Estimated by a model fitted to DFT

| crystal | system | functional | remark | charge-state transition level (+5/+3) referenced to the VBM [eV] |
|---|---|---|---|---|
| monoclinic zirconium oxide | tellurium–tantalum complex (Te_O–Ta_Zr) | surrogate HSE06 | shallow levels aren't counted | 1 |